Bi2O5S (space group C2/m, #12), (110)-oriented surface, from the bulk band edges
functional: ML-HSE
electron affinity (EA): 2.4 eV

MnOBr (space group Pmmn, #59), (001)-oriented surface, from the bulk band edges
functional: ML-r²SCAN+U+rVV10
electron affinity (EA): 5.7 eV

FeMn3KO8 (space group Cm, #8), (22-1)-oriented surface, from the bulk band edges
functional: ML-r²SCAN+U
electron affinity (EA): 4.6 eV

Pd2BiNaF8 (space group I422, #97), (112)-oriented surface, from the bulk band edges
functional: ML-HSE
electron affinity (EA): 4.7 eV

LaO3 (space group C2/m, #12), (101)-oriented surface, from the bulk band edges
functional: ML-HSE
electron affinity (EA): 4.1 eV

Hf5BaO11 (space group Pnma, #62), (011)-oriented surface, from the bulk band edges
functional: ML-r²SCAN
electron affinity (EA): 1.6 eV

Ga3TiO6 (space group P-1), (01-1) surface, from the bulk band edges
functional: ML-HSE
electron affinity (EA): 3.4 eV

argyrodite (Ag8GeS6), (110)-oriented surface, from the bulk band edges
functional: ML-HSE
electron affinity (EA): 4.7 eV

MgBeSn2P4 (space group I-4), (103) surface, from the bulk band edges
functional: ML-HSE
electron affinity (EA): 3.8 eV

TiSmSe3 (space group Pnma, #62), (001)-oriented surface, from the bulk band edges
functional: ML-HSE
remark: 4f levels left out
electron affinity (EA): 4.2 eV

chalcopyrite SnMgP2, (101)-oriented surface, from the bulk band edges
functional: ML-HSE
electron affinity (EA): 3.0 eV

trigonal GdH3, (10-10)-oriented surface, from the bulk band edges
functional: ML-HSE
electron affinity (EA): 2.2 eV

LaCrSe3 (space group Pnma), (230) surface, from the bulk band edges
functional: ML-HSE
electron affinity (EA): 4.6 eV

Sr3Sn2O7 (space group I4/mmm), (001) surface, from the bulk band edges
functional: ML-r²SCAN
electron affinity (EA): 1.7 eV

ordered Hf0.5Ti0.5O2 (space group I4_1md, #109), (211)-oriented surface, from the bulk band edges
functional: ML-HSE
electron affinity (EA): 4.2 eV

BiIn4P5 (space group Imm2), (132) surface, from the bulk band edges
functional: ML-r²SCAN
electron affinity (EA): 4.3 eV

GeV2O6 (space group C2/m, #12), (100)-oriented surface, from the bulk band edges
functional: ML-r²SCAN
electron affinity (EA): 6.0 eV

CrTe2Br4 (space group P-1, #2), (010)-oriented surface, from the bulk band edges
functional: ML-HSE
electron affinity (EA): 4.6 eV

Cr2SrNa2O8 (space group R-3m, #166), (01-15)-oriented surface, from the bulk band edges
functional: ML-HSE
electron affinity (EA): 4.1 eV

ordered Al0.5Ga0.5AsO4 (space group Cmcm, #63), (112)-oriented surface, from the bulk band edges
functional: ML-r²SCAN+U
electron affinity (EA): 6.0 eV

Cu2P2O7 (space group C2/c, #15), (001)-oriented surface, from the bulk band edges
functional: ML-r²SCAN
electron affinity (EA): 5.4 eV

In2Sr3P4 (space group Pnnm, #58), (010)-oriented surface, from the bulk band edges
functional: ML-r²SCAN+rVV10
electron affinity (EA): 1.9 eV

In2MgSrO5 (space group P2_1/m, #11), (001)-oriented surface, from the bulk band edges
functional: ML-r²SCAN+U
electron affinity (EA): 3.4 eV

Lu(SeO3)Cl (space group Pnma), (010) surface, from the bulk band edges
functional: ML-r²SCAN
electron affinity (EA): 2.9 eV